Output of a DFT surrogate.

crystal  symmetry  system  functional  specific surface energy [J m-2]
orthorhombic NbW₂B  #63  (010) slab  ML-DFT (r2SCAN)  3.49